Surrogate-model predictions

estimated HSE06 predicts that Mg on Si's site next to Zn on Si's site in alpha-quartz SiO2 (P3221) (remark: shallow levels aren't counted) has a transition level below conduction band (-1/-2) of 4.15 eV. surrogate HSE06 gives a vanadium interstitial defect paired with a germanium vacancy in Ge-I a binding energy (positive if they attract) (v_Ge(-2) + vanadium_i(+1) → v_Ge–vanadium_i(-1)) of 2.65 eV. surrogate r2SCAN gives V_O-mediated N_O diffusion in HfO2 (P2_1/c) (monoclinic, q = +1) a migration barrier of 2.27 eV. ML-predicted r2SCAN predicts that V_Al-mediated As_Al diffusion in Al2O3 (R-3c) (corundum, q = -3) has a migration barrier of 2.52 eV. surrogate HSE06 gives a vanadium interstitial defect paired with a fluorine interstitial defect in 4H-SiC (P6_3mc) (remark: shallow levels aren't counted) a transition level above valence band (+1/0) of 1.92 eV. ML-predicted r2SCAN predicts that Ge migration by the interstitial mechanism in GaN (P63mc) (wurtzite, charge 0) has a migration barrier of 1.15 eV. ML-r2SCAN predicts that diffusion of interstitial strontium in BN (P6_3/mmc) (hexagonal, q = +2) has a migration barrier of 0.56 eV. ML-estimated HSE06 gives Si on P's site next to interstitial Na in zinc-blende InP (F-43m) a binding energy (positive if they attract) (between neutral defects) of 1.79 eV. ML-predicted HSE06 gives a vanadium interstitial defect paired with a substitutional nitrogen impurity at the oxygen site in bixbyite Y2O3 (remark: shallow levels aren't counted) a transition level above valence band (-1/-2) of 5.53 eV. estimated HSE06 predicts that Zr on In's site next to interstitial Ni in bixbyite In2O3 (Ia-3) has a binding energy (positive if they attract) (Zr_In(+1) + Ni_i(+2) → Zr_In–Ni_i(+3)) of -0.83 eV. ML-r2SCAN predicts that diffusion of interstitial iron in AlN (P6_3mc) (wurtzite, q = +3) has a migration barrier of 2.09 eV. surrogate r2SCAN gives diffusion of interstitial sulfur in BeO (P6_3mc) (wurtzite, q = 0) a migration barrier of 1.47 eV. surrogate HSE06 predicts that Mg_Hf-Ge_Zr in ordered Hf0.5Zr0.5O2 (Pc) (ordered alloy structure) has a binding energy (positive if they attract) (Ge_Zr(0) + Mg_Hf(-2) → Ge_Zr–Mg_Hf(-2)) of 0.27 eV. estimated HSE06 predicts that Zr_In-Zr_Ga in CuAu-I ordered In0.5Ga0.5As (P-4m2) (ordered alloy structure) has a binding energy (positive if they attract) (between neutral defects) of -0.19 eV. ML-HSE06 gives N_O-C_O in rutile TiO2 (P4_2/mnm) a binding energy (positive if they attract) (Fermi level at the host's own trapped hole's level) of -4.96 eV. ML-estimated HSE06 predicts that Cu_i-Y_Zr in monoclinic ZrO2 (P2_1/c) (remark: shallow levels aren't counted) has a transition level above valence band (+1/0) of 2.59 eV.